Surrogate-model predictions for materials that may not exist (not calculations)

| compound | space group | case | theory | remark | result |
|---|---|---|---|---|---|
| CuAl on β-Ga2O3(100) | - | - | ML-r2SCAN | - | specific interfacial energy -2.50 J/m² |
| monoclinic Al₂Au₈V | Cm | (1 1 -1)-oriented surface | ML-r2SCAN | - | E_ads of CO (r2SCAN) -1.01 eV |
| NaTaO₃/BiAlO₃ heterojunction (substrate: SrTiO₃(001)) | - | - | an ML model of a dielectric-dependent hybrid + spin-orbit coupling | this method failed a lab check | valence band offset of NaTaO₃ with respect to BiAlO₃ -0.86 eV |
| orthorhombic IrSn₂Gd | Pmmm | - | ML-r2SCAN | - | bulk resistivity at room temperature 39.7 μΩ-cm |